Values estimated by a neural network for materials that may not exist.

| Crystal | Space group | System | Theory | Result |
|---|---|---|---|---|
| trigonal Hf$_{7}$Rh$_{2}$B$_{11}$ | P$\bar{3}$m1 | (0001) slab | ML-r2SCAN | work function φ 4.33 eV |
| orthorhombic ordered K$_{0.75}$Na$_{0.25}$Si | Amm2 | - | ML-r2SCAN, quasi-harmonic to first order | average linear CTE at room temperature (r2SCAN) 28.9 10⁻⁶/K |
| orthorhombic CsAcCdTe$_{3}$ | Cmcm | - | ML-r2SCAN | electronic dielectric permittivity ε$_{el}$ (r2SCAN meta-GGA) 5.55 |
| tetragonal Ga$_{2}$GeS | I$\bar{4}$2d | - | ML-r2SCAN and r2SCAN+rVV10 | low-frequency dielectric constant 14.8 |